ML estimates for real and hypothetical materials (not simulated directly):

[ML-r2SCAN+rVV10] monolayer PdS2 on Bi(01-12): unrelaxed work of separation W_sep = 0.37 J/m²